ML estimates for possibly hypothetical materials

When 1L Bi$_2$Te$_3$ on a Hf(0001) electrode is calculated with ML-r2SCAN+rVV10 with HSE06 band edges (remark: this method failed a lab check), the electron injection barrier is -0.7 eV.
When monolayer Bi2Te3 on VTe2 is calculated with ML-r2SCAN+rVV10 with HSE06 band edges (remark: this method failed a lab check), the electron injection barrier is -0.2 eV.
We ran ML-r2SCAN+rVV10 with HSE06 band edges on 1L MoSi$_2$N$_4$ on a NiSi$_2$(111) electrode (remark: this method failed a lab check) and found that its electron injection barrier is 0.8 eV.
When 1L GaSe on a Ta(110) electrode is calculated with ML-r2SCAN+rVV10 with HSE06 band edges (remark: this method failed a lab check), the electron injection barrier is 1.6 eV.
When 1L MoSSe (Se side down) on an In(101) electrode is calculated with ML-r2SCAN+rVV10 with HSE06 band edges (remark: this method failed a lab check), the electron injection barrier is 0.5 eV.
When 1L MoTe$_2$ on a Ti(0001) electrode is calculated with ML-r2SCAN+rVV10 with HSE06 band edges (remark: this method failed a lab check), the electron injection barrier is 0.6 eV.
We ran ML-r2SCAN+rVV10 with HSE06 band edges on monolayer SnS on Cu(110) (remark: this method failed a lab check) and found that its electron injection barrier is 0.7 eV.
We ran ML-r2SCAN+rVV10 with HSE06 band edges on 1L SnSe$_2$ on a Sb(01-12) electrode (remark: this method failed a lab check) and found that its electron injection barrier is 0.1 eV.
We ran ML-r2SCAN+rVV10 with HSE06 band edges on 1L MoS$_2$ on a Bi(0001) electrode (remark: this method failed a lab check) and found that its electron injection barrier is 0.2 eV.
When 1L SnSe$_2$ on a VN(100) electrode is calculated with ML-r2SCAN+rVV10 with HSE06 band edges (remark: this method failed a lab check), the electron injection barrier is 0.0 eV.
We ran ML-r2SCAN+rVV10 with HSE06 band edges on 1L GaSe on a PdBi$_2$ electrode (remark: this method failed a lab check) and found that its electron injection barrier is 0.5 eV.
When 1L HfS$_2$ on a NbSe$_2$ electrode is calculated with ML-r2SCAN+rVV10 with HSE06 band edges (remark: this method failed a lab check), the electron injection barrier is 0.8 eV.
We ran ML-r2SCAN+rVV10 with HSE06 band edges on 1L PtTe$_2$ on a PtTe electrode (remark: this method failed a lab check) and found that its electron injection barrier is 0.8 eV.
When monolayer PdSe2 on Ag(100) is calculated with ML-r2SCAN+rVV10 with HSE06 band edges (remark: this method failed a lab check), the electron injection barrier is 0.7 eV.
When monolayer HfS2 on Ta(100) is calculated with ML-r2SCAN+rVV10 with HSE06 band edges (remark: this method failed a lab check), the electron injection barrier is 0.5 eV.
We ran ML-r2SCAN+rVV10 with HSE06 band edges on 1L arsenene on a Pd(111) electrode (remark: this method failed a lab check) and found that its electron injection barrier is 1.0 eV.